Calculated results with some random noise added

formula	case	functional	remark	result
ferroelectric orthorhombic HfO2	C_O-C_O complex	approximate HSE06	the host may rearrange around C_O–C_O(+8); C_O–C_O(+8) may not be converged; the host may rearrange around C_O–C_O(+6); C_O–C_O(+6) may not be converged; a level of C_O–C_O may be missing	+8/+6 level relative to the VBM 1.11 eV
wurtzite GaN	Sn_Ga-H_i pair	approximate HSE06	-	binding energy for E_F pinned at the valence band's top -0.43 eV
θ-Al2O3	Ga on Al's site next to Hf on Al's site	approximate HSE06	-	binding energy for Ga_Al(0) + Hf_Al(+1) → Ga_Al–Hf_Al(+1) 0.2 eV
α-quartz SiO2	Ga_Si-Zr_Si pair	approximate HSE06	-	0/-1 level, VBM-referenced 1.97 eV
Hf0.5Zr0.5O2 in hafnia's polar orthorhombic form, with Hf and Zr in alternate (001) planes	Mg in place of one Hf atom paired with Ta replacing a Hf atom	approximate HSE06	-	stabilization energy of the pair in Mg_Hf(-2) + Ta_Hf(+1) → Mg_Hf–Ta_Hf(-1) 0.48 eV
β-Ga2O3	Ge on the Ga sublattice as a nearest neighbour of Si at a site normally held by Ga	approximate HSE06	-	fixed-charge binding energy for Ge_Ga(+1) + Si_Ga(+1) → Ge_Ga–Si_Ga(+2) 0.09 eV